## Ti(10-10) (P63/mmc)/Al2TiO5(010) (Cmcm)
ML-r2SCAN+rVV10 results
remark: this method failed a lab check
work of separation (WoS): 2.8 J/m2